| Crystal | Space group | Case | Functional | Remark | Result |
|---|---|---|---|---|---|
| P4TaV | Cm, #8 | - | ML-r2SCAN | - | K_0 164 GPa |
| Mg14C86 glass (at.%, mass density 2.099 g cm⁻³) | - | - | ML-r²SCAN+rVV10 | a learned potential made the glass | energy of formation from the elements 0.42 eV/atom |
| a-Sc0.5Si0.5O1.07N0.46/Ge heterojunction | - | - | ML-r²SCAN with hybrid band edges | a learned potential made the glass; this method failed a lab check | conduction band offset of Sc0.5Si0.5O1.07N0.46 with respect to Ge 2.79 eV |
| amorphous Si58Ta42 oxynitride with 40% N | - | - | ML-r2SCAN | a learned potential made the glass | form. energy -2.07 eV/atom |
| Ca2Ge4In3Zn | P-4m2, #115 | (112) face | ML-RPBE | - | N adsorption energy (RPBE) 0.51 eV |
| zincblende aluminum nitride | - | oxygen at an interstitial site, in the growth that favours it most | ML-r²SCAN with HSE06 band edges | further charges may be stable | midgap formation energy 5.03 eV |
| amorphous Ti0.9Al0.1O1.95 on monolayer MoTe2 | - | - | ML-r²SCAN with hybrid band edges | a learned potential made the glass; this method failed a lab check | conduction band offset of Ti0.9Al0.1O1.95 with respect to MoTe2 -0.09 eV |
| Pd solute in Co at 600 K | - | - | ML-r2SCAN | - | GB segregation free energy -0.31 eV |
| Al5B2Ta2V | P4/mbm, #127 | - | ML-r2SCAN | - | shear modulus G 116 GPa |
| SrZnB2O5 | C2 | - | ML-r2SCAN | - | clamped-ion dielectric permittivity ε(∞) 2.88 |
| Al2O3–GeO2 glass (33.3 mol% Al2O3, 66.7 mol% GeO2) | - | - | an ML model of a learned potential | - | mass density (ρ) 3.31 g/cm^3 |
| In2N3Y | Pnma, #62 | - | ML-r²SCAN, quasi-harmonic to first order | - | average linear CTE at room temperature (r2SCAN) 6.0 ppm/K |
| FeAuSi2 | R3 | (10-11) surface | ML-r2SCAN | - | γ_surf 1.05 J/m² |
| lithium lead iodide (LiPbI3) | R3c, #161 | (10-14) face | ML-r²SCAN+rVV10 | - | γ_surf 0.24 J/m² |
| AgGd3In2Se8 | Cmc21, #36 | - | ML-r2SCAN | - | average lattice thermal conductivity κ_L at room temperature without isotope scattering (Boltzmann transport equation, r2SCAN) 0.81 W/(m·K) |
| BaSi3Zn | I4mm, #107 | - | ML-r2SCAN | - | K_0 67 GPa |
| BaMnS5Sc2 | Pnnm, #58 | - | ML-HSEsol | - | clamped-ion dielectric permittivity ε(∞) 6.20 |
| a-Al0.5Ge0.5O0.7N0.7/Si heterojunction | - | - | ML-r²SCAN with hybrid band edges | a learned potential made the glass; this method failed a lab check | conduction band offset of Al0.5Ge0.5O0.7N0.7 with respect to Si 0.57 eV |
| AgOSbSe | Cmce, #64 | tin atom occupying an antimony lattice site, in the growth that favours it most | ML-r²SCAN with HSE06 band edges | further charges may be stable | midgap formation energy 0.68 eV |
| GeO8Ti3 | P3221, #154 | niobium atom occupying a titanium lattice site, in the growth that favours it most | ML-r²SCAN with HSE06 band edges | further charges may be stable | midgap formation energy 0.13 eV |
| Sc2O3–HfO2 glass (44.9 mol% Sc2O3, 55.1 mol% HfO2) | - | - | ML-r²SCAN+rVV10 | a learned potential made the glass | mass density (ρ) 6.26 g/cm^3 |
| NbCo on top of a-ZrO2 | - | - | ML-r2SCAN | a learned potential made the glass; this method failed a lab check | Φ_m,eff 3.96 eV |
| Si0.56B0.25Sc0.19O0.97N0.54 glass | - | - | ML-r²SCAN with HSE06's shift | a learned potential made the glass; this method failed a lab check | predicted Tauc bandgap E_g 4.72 eV |
| Cu3Au (111) coating on K2NiF4-type Sr2TiO4 (001) | - | - | ML-r²SCAN+rVV10 with HSE06 band edges | - | φ_Bn 1.04 eV |
| NRu2U4 | Fd-3m, #227 | - | ML-r²SCAN, quasi-harmonic to first order | - | average linear CTE at room temperature (r2SCAN) 8.2 ppm/K |
| AuBS2 | Cc, #9 | (111) face | ML-r2SCAN | - | γ_surf 0.24 J/m² |
| In2Rh5Se6Sr | Pca21, #29 | (010) face | ML-r2SCAN | - | electron work function 4.17 eV |
| dicesium trisulfide (Cs2S3) | Cmc21, #36 | - | ML-r²SCAN+rVV10 | - | hole mass 6.6 mₑ |
| CdGd2HgO7Zn2 | P2, #3 | - | ML-r2SCAN | - | shear modulus G 34.5 GPa |
| Re2Y | Cmcm, #63 | (021) face | ML-r2SCAN | - | γ_surf 2.29 J/m² |
| Co2F2O3S | Pnma, #62 | - | ML-r²SCAN+U | - | K_0 93 GPa |
| Cd2CsMgPrS5 | P3m1, #156 | - | ML-r²SCAN+rVV10 | - | average lattice thermal conductivity κ_L at room temperature without isotope scattering (Boltzmann transport equation, r2SCAN) 2.65 W/(m·K) |